Ta0.8Zr0.2O2.4 in contact with ML WS2
functional: ML-r2SCAN with hybrid band edges
remark: a learned potential made the glass; this method failed a lab check
conduction band discontinuity (Ta0.8Zr0.2O2.4 relative to WS2): 0.76 eV

Hf0.7Er0.3O1.85 in contact with 4H-SiC
functional: ML-r2SCAN with hybrid band edges
remark: a learned potential made the glass; this method failed a lab check; 4f levels left out
conduction band discontinuity (Hf0.7Er0.3O1.85 relative to 4H-SiC): 0.68 eV

amorphous Al0.8Er0.2O1.5 on 4H-SiC
functional: ML-r2SCAN with hybrid band edges
remark: a learned potential made the glass; this method failed a lab check; 4f levels left out
conduction band discontinuity (Al0.8Er0.2O1.5 relative to 4H-SiC): 0.90 eV

P0.8Sc0.2O2.3 in contact with ML WSe2
functional: ML-r2SCAN with hybrid band edges
remark: a learned potential made the glass; this method failed a lab check
conduction band discontinuity (P0.8Sc0.2O2.3 relative to WSe2): 2.11 eV

amorphous BTbO3 on SiGe
functional: ML-r2SCAN with hybrid band edges
remark: a learned potential made the glass; this method failed a lab check; 4f levels left out
conduction band discontinuity (BTbO3 relative to SiGe): 2.76 eV

B0.7Tb0.3O1.5 in contact with InAlAs2
functional: ML-r2SCAN with hybrid band edges
remark: a learned potential made the glass; this method failed a lab check; 4f levels left out
conduction band discontinuity (B0.7Tb0.3O1.5 relative to InAlAs2): 2.84 eV

Y0.6Be0.4O1.3 in contact with 4H-SiC
functional: ML-r2SCAN with hybrid band edges
remark: a learned potential made the glass; this method failed a lab check
conduction band discontinuity (Y0.6Be0.4O1.3 relative to 4H-SiC): 0.62 eV

Sn0.9Zn0.1O1.63N0.18 in contact with GaN
functional: ML-r2SCAN with hybrid band edges
remark: a learned potential made the glass; this method failed a lab check
conduction band discontinuity (Sn0.9Zn0.1O1.63N0.18 relative to GaN): -1.05 eV

Mg0.8Tb0.2O0.8N0.2 in contact with 3C-SiC
functional: ML-r2SCAN with hybrid band edges
remark: a learned potential made the glass; this method failed a lab check; 4f levels left out
conduction band discontinuity (Mg0.8Tb0.2O0.8N0.2 relative to 3C-SiC): 1.69 eV

B0.7Si0.3O1.65 in contact with ML MoTe2
functional: ML-r2SCAN with hybrid band edges
remark: a learned potential made the glass; this method failed a lab check
conduction band discontinuity (B0.7Si0.3O1.65 relative to MoTe2): 2.94 eV

amorphous Si0.7B0.3O1.85 on Si3Ge
functional: ML-r2SCAN with hybrid band edges
remark: a learned potential made the glass; this method failed a lab check
conduction band discontinuity (Si0.7B0.3O1.85 relative to Si3Ge): 3.67 eV

Hf0.5Pr0.5O1.5N0.17 in contact with GaN
functional: ML-r2SCAN with hybrid band edges
remark: a learned potential made the glass; this method failed a lab check; 4f levels left out
conduction band discontinuity (Hf0.5Pr0.5O1.5N0.17 relative to GaN): 1.60 eV

Lu2Ba2O5 in contact with 4H-SiC
functional: ML-r2SCAN with hybrid band edges
remark: a learned potential made the glass; this method failed a lab check
conduction band discontinuity (Lu2Ba2O5 relative to 4H-SiC): -0.17 eV

Nb0.7Al0.3O1.59Mg0.18 in contact with GaN
functional: ML-r2SCAN with hybrid band edges
remark: a learned potential made the glass; this method failed a lab check
conduction band discontinuity (Nb0.7Al0.3O1.59Mg0.18 relative to GaN): 0.90 eV

Al0.6Si0.4O1.7 in contact with In2AsP
functional: ML-r2SCAN with hybrid band edges
remark: a learned potential made the glass; this method failed a lab check
conduction band discontinuity (Al0.6Si0.4O1.7 relative to In2AsP): 4.05 eV

Ho2O3 in contact with GaN
functional: ML-r2SCAN with hybrid band edges
remark: a learned potential made the glass; this method failed a lab check; 4f levels left out
conduction band discontinuity (Ho2O3 relative to GaN): 1.23 eV

Ga0.6Be0.4O0.79N0.34 in contact with ML WSe2
functional: ML-r2SCAN with hybrid band edges
remark: a learned potential made the glass; this method failed a lab check
conduction band discontinuity (Ga0.6Be0.4O0.79N0.34 relative to WSe2): 0.44 eV

amorphous B2Ge2O5 on 4H-SiC
functional: ML-r2SCAN with hybrid band edges
remark: a learned potential made the glass; this method failed a lab check
conduction band discontinuity (B2Ge2O5 relative to 4H-SiC): 1.84 eV

Zr0.8Si0.2S2 in contact with InP
functional: ML-r2SCAN with hybrid band edges
remark: a learned potential made the glass; this method failed a lab check
conduction band discontinuity (Zr0.8Si0.2S2 relative to InP): 1.40 eV

Ga0.8Zr0.2O1.37N0.15 in contact with GaAs
functional: ML-r2SCAN with hybrid band edges
remark: a learned potential made the glass; this method failed a lab check
conduction band discontinuity (Ga0.8Zr0.2O1.37N0.15 relative to GaAs): 0.37 eV

Sc0.7B0.3O0.91N0.39 in contact with 4H-SiC
functional: ML-r2SCAN with hybrid band edges
remark: a learned potential made the glass; this method failed a lab check
conduction band discontinuity (Sc0.7B0.3O0.91N0.39 relative to 4H-SiC): 0.64 eV

Si0.6Sn0.4S2 in contact with 4H-SiC
functional: ML-r2SCAN with hybrid band edges
remark: a learned potential made the glass; this method failed a lab check
conduction band discontinuity (Si0.6Sn0.4S2 relative to 4H-SiC): 0.88 eV

HfO1.22N0.52 in contact with Si
functional: ML-r2SCAN with hybrid band edges
remark: a learned potential made the glass; this method failed a lab check
conduction band discontinuity (Hf1O1.22N0.52 relative to Si): 1.00 eV

amorphous Mg2Sc2O5 on InGaAs2
functional: ML-r2SCAN with hybrid band edges
remark: a learned potential made the glass; this method failed a lab check
conduction band discontinuity (Mg2Sc2O5 relative to InGaAs2): 2.73 eV